# Output of a DFT surrogate for real and hypothetical materials (not simulated directly)

## Ba2IrPdSb in P4/nmm, tetragonal
ML-r²SCAN results
real part of the dielectric constant at a wavelength of 633 nm: 4.7

## Ba9Sr3Sc4Nb8 in Pmc21, orthorhombic
ML-r²SCAN results
real part of the dielectric constant at a wavelength of 633 nm: -2.1

## Sn2Pd2Cu3 in C2/m, monoclinic
ML-r2SCAN+rVV10 results
real part of the dielectric constant at a wavelength of 633 nm: -8.6

## Ti56Sn7Pd8Pb in C2221
ML-r²SCAN results
real part of the dielectric constant at a wavelength of 633 nm: -2.5

## BaAuIn2Si in I4mm, tetragonal
ML-r²SCAN results
real part of the dielectric constant at a wavelength of 633 nm: 4.2

## Ni5In3 in Cmmm, orthorhombic
ML-r²SCAN results
real part of the dielectric constant at a wavelength of 633 nm: -6.3

## La3MgTi6Ge2Ir in P-62m
ML-r²SCAN results
real part of the dielectric constant at a wavelength of 633 nm: -0.2

## Rh2GeAs in Pmc21
ML-r²SCAN results
real part of the dielectric constant at a wavelength of 633 nm: 12.7

## Y3Zn3Cu8 in C2/m, monoclinic
ML-r²SCAN results
real part of the dielectric constant at a wavelength of 633 nm: -11.6

## MnNi13 in C2/m
ML-r²SCAN results
real part of the dielectric constant at a wavelength of 633 nm: -11.0

## Ba4In2CuAg4 in R-3m
ML-r²SCAN results
real part of the dielectric constant at a wavelength of 633 nm: -5.4

## BaPd2In in R3m, rhombohedral
ML-r²SCAN results
real part of the dielectric constant at a wavelength of 633 nm: -3.5

## TaNbTe in P4/nmm, tetragonal
ML-r2SCAN+rVV10 results
real part of the dielectric constant at a wavelength of 633 nm: 3.5

## ZrCu4Al2 in I4/mmm
ML-r²SCAN results
real part of the dielectric constant at a wavelength of 633 nm: -0.1

## Sr2Ca2Ag4SbAs2P in P-6m2, hexagonal
ML-r²SCAN results
real part of the dielectric constant at a wavelength of 633 nm: 16.9

## SrPd2Pt in R-3m, rhombohedral
ML-r²SCAN results
real part of the dielectric constant at a wavelength of 633 nm: -5.8